Machine-learning estimates, not calculations

Q: What does ML-predicted HSE06 give for V_Si-mediated Ru_Si diffusion in 4H-SiC (P6₃mc) (q = 0)?
A: The migration barrier is 5.15 eV.

Task: estimate the surrogate HSE06 result for a complex of hafnium on the boron site and zirconium on the boron site in c-BN.
Answer: binding energy (positive if they attract) (Fermi level at the valence band's top) -0.32 eV

Q: What does surrogate HSE06 give for a vacancy of O next to interstitial vanadium (V, which isn't a vacancy) in wurtzite BeO (P63mc)?
A: The binding energy (positive if they attract) (v_O(0) + vanadium_i(+1) → v_O–vanadium_i(+1)) is 2.18 eV.

Task: estimate the ML-estimated HSE06 result for a complex of tin on the gallium site and chlorine in an interstitial position in GaN.
Answer: binding energy (positive if they attract) (Sn_Ga(+1) + Cl_i(0) → Sn_Ga–Cl_i(+1)) -0.02 eV